These calculated values have been blurred a little, so none is exact.

When a crystalline AlRu/Al2O3 gate stack (remark: a learned potential made the glass) is treated with approximate DFT (r2SCAN), the unrelaxed work of separation is about 1.89 J/m².
Estimated unrelaxed work of separation for a Ni/Al2O3 gate stack (remark: a learned potential made the glass) (approximate DFT (r2SCAN)): 1.72 J/m².
For a system consisting of the Cd(0001)/monolayer α-In2Se3 (tetrahedral In down) junction, the approximate r2SCAN+rVV10 unrelaxed work of separation is about 1.0 J/m².
Checked the approximate DFT (r2SCAN) unrelaxed work of separation for a crystalline WN/HfO2 gate stack, with 7 interfacial O atoms per nm² (remark: a learned potential made the glass) and got 3.8 J/m².
Question: For a Ni3Ir/HfO2 gate stack (remark: a learned potential made the glass), what is the unrelaxed work of separation in approximate DFT (r2SCAN)? Answer: about 2.37 J/m².
Evaluating the unrelaxed work of separation for the As(0001)/monolayer SnS junction with approximate r2SCAN+rVV10 gives 0.14 J/m².
The approximate DFT (r2SCAN) unrelaxed work of separation for a Tl/HfO2 gate stack (remark: a learned potential made the glass) is 0.44 J/m².
